Estimated by a model fitted to DFT

Q: What does ML-predicted r2SCAN+rVV10 give for the Bi (0001)–Ti-terminated Ti₃AlC₂ (0001) interface (remark: this method has passed no lab check, and failed one on pairs that react)?
A: The reversible work per unit area to separate the interface into two free surfaces is 2.17 J/m2.

Q: What does ML-predicted r2SCAN+rVV10 give for I4/mmm MoSi2(001) on C2/m Nb6C5(021)?
A: The work per unit area to separate the interface into two free surfaces is 2.98 J/m2.